{"formula": "orthorhombic GdK₃P₂", "sg": "Ibam", "xc": "ML-r2SCAN+rVV10 shifted to the HSE06 gap", "predicted energy difference ΔE (absorption onset minus band gap) [eV]": 0.40}